Approximate values from a learned model for real and hypothetical materials (not simulated directly):

ML-DFT-r2SCAN run on tetragonal MgLi2SiO4 [P-4m2, no. 115], neutral O monovacancy, O-rich finished: ΔE_f = 6.33 eV
ML-DFT-r2SCAN run on K2Ac2Si2Te8Se7 [P-1], neutral Se vacancy, Se-rich finished: ΔE_f = 1.20 eV
ML-r2SCAN+rVV10 run on MnTi3Se6 [R-3], neutral Ti vacancy, Ti-rich finished: ΔE_f = 3.56 eV
ML-DFT-r2SCAN run on WB2 [P422], neutral B vacancy, B-rich finished: ΔE_f = 0.03 eV